Estimates, from a fitted model

Columns: ML-estimated refractive index; ML-estimated mean atomic volume [Å³ per atom]; ML-estimated thermal conductivity [W/mK]; ML-estimated fundamental gap [eV]
SrCs$_2$CO$_4$: 1.67 19.5 0.93 4.9
Ag$_2$Zn$_2$(SeO$_4$)$_3$: 1.80 13.4 1.74 3.3
Li$_2$NaNdCl$_6$ (space group Fm$\bar{3}$m): 1.71 23 0.85 6.3
Cs$_2$Mg$_2$Se$_3$O$_{12}$: 1.61 16.3 1.58 5.1
Sr3La2Al4O12: 1.95 11.8 3.90 5.9
Sr(HO)$_2$: 1.58 12.0 8.1 6.2
Pr$_2$Ge$_2$O$_7$: 1.91 13.5 2.16 4.7
GaSeF7: 1.49 14.1 1.45 5.5